Crystal	Symmetry	Case	Method	Defect formation enthalpy ΔHf [eV]
Eu6V5F	C2/m, #12	neutral missing vanadium atom (Va_V), V-rich	ML-r²SCAN	0.9
ordered Hf0.9375Ti0.0625O2	P1, #1	neutral missing O atom (v_O), O-rich	ML-r²SCAN	5.9
ordered Zr0.5Ti0.5N	R-3m, #166	neutral missing N atom (v_N), N-rich	ML-r²SCAN	3.3
BeAl2Se4	I-4, #82	neutral missing Se atom (v_Se), Se-rich	ML-r²SCAN	3.6
Zr4WN4	I4/m, #87	neutral missing N atom (v_N), N-rich	ML-r²SCAN	3.5
InZr4Ba3	P63/mmc, #194	neutral missing Ba atom (v_Ba), Ba-rich	ML-r²SCAN	1.1
RuPd2	Immm	neutral Pd vacancy, Pd-rich	ML-r²SCAN	1.5
CuMgWMoSe8	P-1	neutral Se vacancy, Se-rich	ML-r²SCAN	1.0
Y4CuTe4	Pnma	neutral Y vacancy, Y-rich	ML-r2SCAN+rVV10	1.4
NaY3Se4	Pm-3m, #221	neutral missing Y atom (v_Y), Y-rich	ML-r²SCAN	0.9
SrPt3O6	Cmmm, #65	neutral missing O atom (v_O), O-rich	ML-r²SCAN	2.8
Pa2Se4F	R-3m, #166	neutral missing Se atom (v_Se), Se-rich	ML-r²SCAN	2.9
RbPuNiMo2C2O13	Pm, #6	neutral missing O atom (v_O), O-rich	ML-r2SCAN+U	3.4
Y4InAlO	Cmcm, #63	neutral missing O atom (v_O), O-rich	ML-r²SCAN	6.5
Ca4HfO6	R-3c, #167	neutral missing O atom (v_O), O-rich	ML-r²SCAN	6.9
Ta2SiAg10Pd5	Aea2, #41	neutral missing Pd atom (v_Pd), Pd-rich	ML-r²SCAN	1.5
HfTi4C5	I4/mmm	neutral C vacancy, C-rich	ML-r²SCAN	0.4
MgZn7Fe24Se4S28	P-1, #2	neutral missing S atom (v_S), S-rich	ML-r2SCAN+rVV10	3.6
Pb2GeSe4	P21/m, #11	neutral missing Se atom (v_Se), Se-rich	ML-r²SCAN	1.2
Gd5O4(TeO3)2Cl3	C2/m, #12	neutral missing O atom (v_O), O-rich	ML-r2SCANh	3.5
Cu2NiAl	Pmma	neutral Cu vacancy, Cu-rich	ML-r²SCAN	0.8
Cs4TlI5	I4	neutral I vacancy, I-rich	ML-r2SCAN+rVV10	3.4
KSmP2S7	P21/c, #14	neutral missing S atom (v_S), S-rich	ML-r²SCAN	1.2
BeTa2SiO8	I-4m2, #119	neutral missing Ta atom (v_Ta), Ta-rich	ML-r²SCAN	16.4
Rb4C2SeTe	I-4, #82	neutral missing C atom (v_C), C-rich	ML-r²SCAN	2.1
AuYRhPd	F-43m, #216	neutral missing Rh atom (v_Rh), Rh-rich	ML-r²SCAN	0.4
NbAl12	Im-3, #204	neutral missing Al atom (v_Al), Al-rich	ML-r²SCAN	1.2
K3Lu(AsO4)2	P-3, #147	neutral missing As atom (v_As), As-rich	ML-r²SCAN	8.8
KFe(SeO4)2	C2/m, #12	neutral missing O atom (v_O), O-rich	ML-r2SCAN+U	1.3
thulium borate (TmBO3)	Ama2, #40	neutral missing B atom (v_B), B-rich	ML-r²SCAN	9.5
Ag2F	P-3m1	neutral Ag vacancy, Ag-rich	ML-r²SCAN	0.6
Gd6SeO12	R-3, #148	neutral missing Gd atom (v_Gd), Gd-rich	ML-r²SCAN	13.3